- ZnO/In0.375Al0.5Ga0.125N on GaN(10−10): ML-HSE06 + spin-orbit coupling estimated energy gap of In$_{0.375}$Al$_{0.5}$Ga$_{0.125}$N 2.5 eV
- GaSb$_{0.5625}$As$_{0.4375}$/Al$_{0.125}$Ga$_{0.875}$As$_{0.8125}$Sb$_{0.1875}$ interface (substrate: In$_{0.25}$Ga$_{0.75}$As(001)): ML-HSE06 + spin-orbit coupling estimated energy gap of Al$_{0.125}$Ga$_{0.875}$As$_{0.8125}$Sb$_{0.1875}$ 1.1 eV